- Sr3CaMn2W2O12 (P1): ML-r2SCAN+U θ_Debye 451 K
- V6MoPd (P4/mmm): ML-r2SCAN elastic stiffness constant C33 319 GPa
- BaMgAu2Al (I-4m2): ML-r2SCAN bandgap calculated with spin–orbit coupling (SOC) 0.00 eV
- Hf4CoSi4 (C2/m): ML-r2SCAN interband ε2 at 1 eV 32.1
- CaCr2Zn20 (Fd-3m): ML-r2SCAN V/N 15.0 Å³/atom
- K3Er(PO4)2 (P-3m1): ML-r2SCAN gap to the next-higher conduction band 0.76 eV
- ordered K0.6Rb0.4Nb3Te3.2S4.8 (Cm): ML-HSE06 reflectivity below the band gap 0.235
- CuZn2GaSe4 (I-42m), I_{Se}: ML-r2SCAN with HSE06 band edges (remark: further charges may be stable) transition level ε(0/-) measured down from the CBM 0.01 eV